Property summary for Ni0.04Pd0.96: ML-estimated linear coefficient of thermal expansion, 14.6 10⁻⁶/K.